1. C32H40Br2S4 (space group P1): ML-r2SCAN+rVV10 shifted to the HSE06 gap direct absorption onset at α = 10 μm⁻¹ 2.4 eV
2. C15H11ClO2 (space group P-1, No. 2): ML-r2SCAN+rVV10 shifted to the HSE06 gap direct absorption onset at α = 10 μm⁻¹ 3.8 eV
3. CuGa2F7 (space group C2/c): ML-r2SCAN shifted to the HSE06 gap direct absorption onset at α = 10 μm⁻¹ 5.4 eV
4. Ge1 Mn2 O6 Sb1 (space group P1, No. 1): ML-r2SCAN+U shifted to the HSE06 gap direct absorption onset at α = 10 μm⁻¹ 4.0 eV
5. Po1 S4 Zr2 (space group C2/m, No. 12): ML-r2SCAN+rVV10 shifted to the HSE06 gap direct absorption onset at α = 10 μm⁻¹ 1.5 eV
6. CeYInSnS8 (space group P31m): ML-r2SCAN+rVV10 shifted to the HSE06 gap direct absorption onset at α = 10 μm⁻¹ 2.2 eV
7. Sr2YTaO6 (space group Pn-3): ML-r2SCAN shifted to the HSE06 gap direct absorption onset at α = 10 μm⁻¹ 5.9 eV
8. Cl1 H1 K1 O1 Rb1 (space group P21/m, No. 11): ML-r2SCAN+rVV10 shifted to the HSE06 gap direct absorption onset at α = 10 μm⁻¹ 6.9 eV
9. Cs2 S2 Se1 V1 (space group Imm2, No. 44): ML-r2SCAN+rVV10 shifted to the HSE06 gap direct absorption onset at α = 10 μm⁻¹ 3.0 eV
10. Mn5 Se6 Sn1 Te2 (space group P21/c, No. 14): ML-r2SCAN+U shifted to the HSE06 gap direct absorption onset at α = 10 μm⁻¹ 1.4 eV
11. Cs2 H2 I8 In3 Y1 (space group P-6m2, No. 187): ML-r2SCAN+rVV10 shifted to the HSE06 gap direct absorption onset at α = 10 μm⁻¹ 3.1 eV
12. Ba1 In4 O8 Zn1 (space group R3m, No. 160): ML-r2SCAN shifted to the HSE06 gap direct absorption onset at α = 10 μm⁻¹ 4.1 eV
13. Ga1 Li1 O8 S2 (space group C2/m, No. 12): ML-r2SCAN shifted to the HSE06 gap direct absorption onset at α = 10 μm⁻¹ 8.3 eV
14. Br5 Pr2 (space group P21/m, No. 11): ML-r2SCAN+rVV10 shifted to the HSE06 gap direct absorption onset at α = 10 μm⁻¹ 1.7 eV
15. LiSrOF (space group Pnma): ML-r2SCAN shifted to the HSE06 gap direct absorption onset at α = 10 μm⁻¹ 6.6 eV
16. C3H3IO2 (space group Pnnm, No. 58): ML-r2SCAN+rVV10 shifted to the HSE06 gap direct absorption onset at α = 10 μm⁻¹ 4.3 eV
17. F7 Rb3 V2 (space group I4/mmm, No. 139): ML-r2SCAN+U+rVV10 shifted to the HSE06 gap direct absorption onset at α = 10 μm⁻¹ 7.0 eV
18. F6 Ge1 I2 Sn3 (space group C2/c, No. 15): ML-r2SCAN shifted to the HSE06 gap direct absorption onset at α = 10 μm⁻¹ 3.5 eV
19. Mg4 O9 U1 V2 (space group Iba2, No. 45): ML-r2SCAN+U shifted to the HSE06 gap direct absorption onset at α = 10 μm⁻¹ 2.3 eV
20. Mg2PtHfO6 (space group P21/c): ML-r2SCAN shifted to the HSE06 gap direct absorption onset at α = 10 μm⁻¹ 4.2 eV
21. Mg2 O8 Si3 (space group P21/c, No. 14): ML-r2SCAN shifted to the HSE06 gap direct absorption onset at α = 10 μm⁻¹ 8.7 eV
22. Cl8 Ga3 I1 (space group C2/m, No. 12): ML-r2SCAN+rVV10 shifted to the HSE06 gap direct absorption onset at α = 10 μm⁻¹ 5.2 eV
23. La2(CO2)3 (space group R32): ML-r2SCAN shifted to the HSE06 gap direct absorption onset at α = 10 μm⁻¹ 5.7 eV
24. Ca2 F18 Zn7 (space group P-1, No. 2): ML-r2SCAN shifted to the HSE06 gap direct absorption onset at α = 10 μm⁻¹ 8.4 eV
25. Ca1 F12 Ge3 Pd2 (space group C2/m, No. 12): ML-r2SCAN+rVV10 shifted to the HSE06 gap direct absorption onset at α = 10 μm⁻¹ 3.7 eV
26. K3RbTe2O8 (space group P-3m1): ML-r2SCAN shifted to the HSE06 gap direct absorption onset at α = 10 μm⁻¹ 5.4 eV
27. Ge2 Na2 Se12 Si3 Tl2 (space group Cc, No. 9): ML-r2SCAN+rVV10 shifted to the HSE06 gap direct absorption onset at α = 10 μm⁻¹ 3.2 eV
28. Cl5 Li1 Zn2 (space group P21/m, No. 11): ML-r2SCAN+rVV10 shifted to the HSE06 gap direct absorption onset at α = 10 μm⁻¹ 6.6 eV
29. Co1 F3 H1 (space group P21/c, No. 14): ML-r2SCAN+U+rVV10 shifted to the HSE06 gap direct absorption onset at α = 10 μm⁻¹ 7.4 eV
30. Pb1 Se4 Sr2 (space group Pnma, No. 62): ML-r2SCAN+rVV10 shifted to the HSE06 gap direct absorption onset at α = 10 μm⁻¹ 2.6 eV
31. Ga1 I6 Rb5 (space group R-3m, No. 166): ML-r2SCAN+rVV10 shifted to the HSE06 gap direct absorption onset at α = 10 μm⁻¹ 4.4 eV
32. Ag2 Cd5 S1 Sn1 Te8 Zn1 (space group Cm, No. 8): ML-r2SCAN+rVV10 shifted to the HSE06 gap direct absorption onset at α = 10 μm⁻¹ 2.0 eV